Zr3Ta/a-ZrO2 interface | ML-r2SCAN meta-GGA (remark: a learned potential made the glass; this method failed a lab check) | effective gate work function φ_m,eff 3.73 eV
WOs/a-Al2O3 interface | ML-r2SCAN meta-GGA (remark: a learned potential made the glass; this method failed a lab check) | effective gate work function φ_m,eff 4.29 eV
Be3Sb/a-SiO2 interface | ML-r2SCAN meta-GGA (remark: a learned potential made the glass; this method failed a lab check) | effective gate work function φ_m,eff 3.89 eV
AgMn on amorphous ZrO2 with 4.5 O/nm² between them | ML-r2SCAN meta-GGA (remark: a learned potential made the glass; this method failed a lab check) | effective gate work function φ_m,eff 4.65 eV